1. PdSi (011) (MnP type)–Al (001) interface: ML-r2SCAN+rVV10 (remark: this method failed a lab check) work of separation 2.13 J/m²